Crystal  Space group  System  Functional  Remark  (0/-) thermodynamic transition level above the valence band edge [eV]
Bi2Ge2O7  C2/m  point defect Vac_{O}  ML-hybrid DFT (HSE06)  further charges may be stable  2.69
Ba3GaN3  P63/m  Ba on Ga's site  ML-hybrid DFT (HSE06)  further charges may be stable  0.88
Ho2O3  Aea2  Zr on Ho's site  ML-r2SCAN with HSE06 band edges  further charges may be stable; 4f levels left out  5.02
MgCd2Se2S  Cmc21  As on Se's site  ML-r2SCAN+rVV10 with HSE06 band edges  further charges may be stable  1.16
O6Se2V  P1  point defect F_{O}  ML-hybrid DFT (HSE06)  further charges may be stable  2.41
Be3Se4Zn  P-43m  point defect Li_{Be}  ML-hybrid DFT (HSE06)  further charges may be stable  0.19
As2Li4Ra  R-3m  point defect Vac_{Ra}  ML-r2SCAN with HSE06 band edges  further charges may be stable  0.02
BaCuScSeTe2  Cmcm  point defect Sb_{Te}  ML-hybrid DFT (HSE06)  further charges may be stable  0.15
TiSn2O4  P42/mbc  Ga on Ti's site  ML-r2SCAN with HSE06 band edges  further charges may be stable  0.20
pyrite-type As2Pt  -  point defect Ge_{As}  ML-hybrid DFT (HSE06)  further charges may be stable  0.00
Ag2HgIn2S5  Cm  point defect Li_{Hg}  ML-r2SCAN with HSE06 band edges  further charges may be stable  0.07
MgHgAs4  F222  Ni on Mg's site  ML-hybrid DFT (HSE06)  further charges may be stable  0.78
Mn2O3Zn  Pnma  point defect C_{O}  ML-r2SCAN with HSE06 band edges  further charges may be stable  1.50
Ge2P2Sr  P4_2mc  point defect C_{P}  ML-r2SCAN with HSE06 band edges  further charges may be stable  0.12
CdMgSe2  Pna2_1  point defect Mg_{i}  ML-r2SCAN with HSE06 band edges  further charges may be stable  2.92
Se  P3_121  point defect N_{Se}  ML-r2SCAN+rVV10 with HSE06 band edges  further charges may be stable  0.61
As4Cd  P2_1/c  point defect Si_{As}  ML-r2SCAN with HSE06 band edges  further charges may be stable  0.00
Ba2O4Ti  P2_1/c  point defect Al_{Ti}  ML-DD-RSH-CAM  further charges may be stable  2.39
ScNbS4  C2/c  interstitial Nb  ML-DD-RSH-CAM  further charges may be stable  1.49
Ca2Ga2O10Ti2Zn  R3m  point defect H_{i}  ML-r2SCAN with HSE06 band edges  further charges may be stable  4.15
Mg2TaN3  C2/m  W on Ta's site  ML-hybrid DFT (HSE06)  further charges may be stable  2.14
Cd5S4Te  I-4m2  point defect N_{Te}  ML-r2SCAN+rVV10 with HSE06 band edges  further charges may be stable  0.21
grossular (Al2Ca3O12Si3)  -  point defect F_{O}  ML-DD-RSH-CAM  further charges may be stable  7.86
As4Ni4Ti3  P-43m  point defect Vac_{Ni}  ML-r2SCAN with HSE06 band edges  further charges may be stable  0.37